Estimates, from a fitted model

Columns: ML-estimated volume per atom [Å³]; ML-estimated energy of formation [eV/atom]; ML-estimated Debye temperature [K]
Fe₂Ba₃O₇, 14.88 -2.4 330
CdAg₂GeTe₄, 31.0 -0.19 160
PtMnO₂, 11.76 -1.4 360
KNbCl6, 27.8 -1.7 170
EuP2Na7O7, 14.15 -2.3 400
MnCs₄Sb₂Cl₁₂, 31.5 -1.7 160
Ta₃Se₁₂Cl, 25.5 -0.61 170
Te₂Hg₂S₇, 25.1 -0.10 160